{"compound": "NbMo₆Cr intermetallic", "space_group": "Amm2, no. 38", "method": "ML-r²SCAN", "modulus of elasticity in shear [GPa]": 112}
{"compound": "Ni₃Sb₂ (nickel antimonide)", "space_group": "P31m, no. 157", "method": "ML-r2SCAN+rVV10", "E_f [eV atom⁻¹]": -0.13}
{"compound": "Al₂CuNdLa₂O₉", "space_group": "C2/c, no. 15", "method": "ML-r²SCAN", "B_0 [GPa]": 187}
{"compound": "MgZn₃Se₄ (magnesium zinc selenide)", "space_group": "I4̄2m, no. 121", "method": "ML-HSE06", "predicted VBM–CBM gap [eV]": 2.66}
{"compound": "Ti₃SnN (titanium tin nitride)", "space_group": "Cmcm, no. 63", "system": "(130) face", "method": "ML-r²SCAN", "work function [eV]": 4.00}
{"compound": "SrMg₂Bi₂(0001)/Si(111) heterointerface", "method": "ML-r2SCAN+rVV10 with HSE06 band edges", "ΔE_v (film relative to the substrate) [eV]": 0.50}
{"compound": "P63/mmc WSe2(0001) on P2/c GdTaO4(010)", "method": "ML-r2SCAN+rVV10", "remark": "this method failed a lab check", "interfacial work of separation [J/m²]": 0.34}
{"compound": "2L-Hf₂TlTe₃", "method": "ML-r2SCAN+rVV10", "remark": "this method failed a lab check", "work of adhesion [J/m²]": 0.401}
{"compound": "LaSi deposited on ZnO(0001)", "method": "ML-r2SCAN with HSE06 band edges", "remark": "this method failed a lab check", "n-type Schottky barrier height [eV]": -0.60}
{"compound": "Lu₃Pt–a-HfSiO₄ interface, with 4.5 O/nm² at the interface", "method": "ML-r²SCAN", "remark": "a learned potential made the glass; this method failed a lab check", "effective work function [eV]": 3.73}
{"compound": "Ca₂In deposited on BP(110)", "method": "ML-r2SCAN with HSE06 band edges", "remark": "this method failed a lab check", "n-type Schottky barrier height [eV]": 1.37}
{"compound": "HfAlLaCaO₆", "space_group": "P2₁, no. 4", "method": "ML-r²SCAN", "Tr(κ_L)/3 of the isotopically pure material at 300 K (BTE, r2SCAN functional) [W/mK]": 4.5}
{"compound": "Nb₃MgLaGeO₁₂", "space_group": "P2/m, no. 10", "system": "La_Nb, defect formation energy minimized over growth conditions", "method": "ML-r2SCAN with HSE06 band edges", "remark": "further charges may be stable", "formation energy ΔE_f with the Fermi level at the center of the bandgap [eV]": 2.59}
{"compound": "amorphous W₀.₆₆Y₀.₃₄ alloy", "method": "ML-r²SCAN", "remark": "a learned potential made the glass", "E_form [eV atom⁻¹]": 0.45}
{"compound": "HfNi₂Ga deposited on β-Ga₂O₃(010)", "method": "ML-r2SCAN with HSE06 band edges", "remark": "this method failed a lab check", "n-type Schottky barrier height [eV]": 0.22}
{"compound": "PHF6", "space_group": "R3m", "method": "ML-HSE06", "predicted VBM–CBM gap [eV]": 10.09}
{"compound": "BaZrP₂O₈", "space_group": "C2/m, no. 12", "system": "(100) face, from the bulk band edges", "method": "ML-r²SCAN", "ionisation energy [eV]": 9.39}
{"compound": "Ba14Sr8CaAs", "space_group": "I4/mmm", "method": "ML-r²SCAN", "B_0 [GPa]": 10.5}
{"compound": "LiTl₃O₂ (lithium thallium oxide)", "space_group": "C2/m, no. 12", "system": "Oᵢ, defect formation energy minimized over growth conditions", "method": "ML-r2SCAN with HSE06 band edges", "remark": "further charges may be stable", "formation energy ΔE_f with the Fermi level at the center of the bandgap [eV]": 1.12}
{"compound": "NaAc₂GaSe₅ (sodium actinium gallium selenide)", "space_group": "I4/mcm, no. 140", "method": "ML-HSE06", "predicted VBM–CBM gap [eV]": 1.71}
{"compound": "Sr₄Ga₂N (strontium gallium nitride)", "space_group": "I4₁/amd, no. 141", "system": "(Ga_Sr + Sr_Ga) defect complex, charge: 0", "method": "ML-r²SCAN", "ΔE for site exchange of a nearby atom pair [eV]": 2.95}
{"compound": "Ho₄Ge₂P₃NO₄", "space_group": "C2, no. 5", "method": "ML-r²SCAN", "remark": "without LO-TO splitting", "highest-frequency Γ mode without LO–TO splitting [cm^-1]": 717}
{"compound": "Sb(H₂PO₄)₂·2H₂O", "space_group": "P2₁/c, no. 14", "method": "ML-r2SCAN and r2SCAN+rVV10", "ion-clamped dielectric constant": 2.63}
{"compound": "LaBiCu₂O₄ (lanthanum bismuth copper oxide)", "space_group": "P2₁2₁2, no. 18", "method": "ML-r²SCAN", "ion-clamped dielectric constant": 5.70}